Rough figures, taken from calculations and perturbed at random.

In the case of substitutional Al on Si site 1 (4 Ti and 3 Si neighbors) in the film of the amorphous Ti₀.₅₀Si₀.₅₀/Si contact (sample 3), the change in electron Schottky barrier height from approximate HSE06 with spin–orbit coupling is 0.0 eV.
Within approximate r²SCAN (VASP, relaxed), the change in electron Schottky barrier height for As substituting for Si in plane 4 (site 1, 4 Si neighbors) at the a-Ti₀.₅₀Si₀.₅₀/Si interface, sample 14 comes to -0.50 eV.
Note on Ga for Si in plane 3 (site 3, with 4 Si as neighbours) at a contact of amorphous Ni0.50Si0.50 on Si, sample 4: change in electron Schottky barrier height with approximate HSE06 (VASP, unrelaxed) is 0.63 eV.
For the change in electron Schottky barrier height for B substituting for Ge in the film of an amorphous Ti₀.₅₀(Si,Ge)0.50 contact on Si₀.₅Ge₀.₅ (site 3, 5 Ti and 2 Ge neighbors, sample 3), the approximate HSE06 with spin–orbit coupling value is -0.1 eV.
If approximate r²SCAN (VASP, relaxed, spin orbit: False) is used for In for Si in plane 3 (site 1, with 4 Si as neighbours) at a contact of amorphous Ti0.50Si0.50 on Si, sample 3, the resulting change in electron Schottky barrier height is 0.24 eV.
For the Se_Si defect coordinated to 3 Ge and 1 Si at site 1 in plane 3 of Si₀.₅Ge₀.₅/a-Ti₀.₃₃(Si,Ge)0.67 junction sample 4, the approximate HSE06 with spin–orbit coupling change in electron Schottky barrier height is about -0.70 eV.
For reference, the approximate r²SCAN (VASP, relaxed, spin orbit: False) change in electron Schottky barrier height for a-Ti₀.₅₀(Si,Ge)0.50/Si₀.₅Ge₀.₅ (contact sample 1, dopant: In on Ge, plane 2, site 3, NN: 2 Ge, 2 Si) is 0.2 eV.
Modelling substitutional Ga on Si site 1 (2 Ti and 4 Si neighbors) in the film of the amorphous Ti₀.₅₀Si₀.₅₀/Si contact (sample 6) with approximate r²SCAN (Ansatz, unrelaxed, k points: 4), one finds that the change in electron Schottky barrier height is 0.26 eV.
For B_Si at the a-Ti₀.₅₀Si₀.₅₀/Si contact (plane 3, site 1, 4 Si neighbours, wide sample 1), the approximate HSE06 (VASP, unrelaxed, spin: True) change in electron Schottky barrier height is 0.30 eV.
Evaluating the change in electron Schottky barrier height for the P_Si point defect in layer 1 of Si₀.₅Ge₀.₅/a-Ni₀.₅₀(Si,Ge)0.50 interface sample 3 (site 3, coordination environment: 3 Ni, 2 Ge, 1 Si) with approximate HSE06 (VASP, unrelaxed) gives -0.17 eV.
The approximate r²SCAN (VASP, relaxed) value of the change in electron Schottky barrier height for interstitial Al in the amorphous film of an a-Ti₀.₅₀(Si,Ge)0.50/Si₀.₅Ge₀.₅ contact (site 2, 4 Ge and 1 Si neighbors, sample 11) is about -0.1 eV.
For the change in electron Schottky barrier height for In for Ge in plane 1 (site 3, with 2 Ge and 2 Si as neighbours) at a contact of amorphous Ti0.50(Si,Ge)0.50 on Si0.5Ge0.5, sample 7, the approximate r²SCAN (VASP, relaxed, force limit: 0.01, spin orbit: False) value is about 0.40 eV.
Turning to the Al-doped a-Ti₀.₆₂(Si,Ge)0.38/Si₀.₅Ge₀.₅ interface (sample 4, dopant on Si site 4 of the film, next to 6 Ti, 2 Ge and 2 Si), the approximate r²SCAN (VASP, relaxed) change in electron Schottky barrier height amounts to 0.0 eV.
The approximate r²SCAN (VASP, relaxed) data give the change in electron Schottky barrier height for C for Si in plane 1 (site 3, with 2 Zr and 4 Si as neighbours) at a contact of amorphous Zr0.50Si0.50 on Si, sample 3 as about -0.01 eV.
With the approximate HSE06 with spin–orbit coupling functional, the change in electron Schottky barrier height for the S_Ge substitutional defect with 1 Ti, 1 Ge and 2 Si nearest neighbors at site 3 in plane 3 of Si₀.₅Ge₀.₅/a-Ti₀.₆₂(Si,Ge)0.38 interface sample 3 works out to about -0.5 eV.
According to approximate r²SCAN (Ansatz, on VASP's structure), the change in electron Schottky barrier height for Si-site Se at the junction of amorphous Ti₀.₅₀Si₀.₅₀ with Si (sample no. 11, layer 2, site no. 3, local environment: 3 Ti, 3 Si) equals -0.1 eV.
The change in electron Schottky barrier height obtained with approximate HSE06 with spin–orbit coupling for P for Si in plane 2 (site 1, with 4 Si as neighbours) at a contact of amorphous Co0.50Si0.50 on Si, sample 2 is about -0.55 eV.
The value we adopt for the approximate r²SCAN (VASP, unrelaxed, k points: 4) change in electron Schottky barrier height of the P_Si defect coordinated to 1 Ge and 3 Si at site 1 in plane 3 of Si₀.₅Ge₀.₅/a-Ti₀.₃₃(Si,Ge)0.67 junction sample 3 is -0.67 eV.
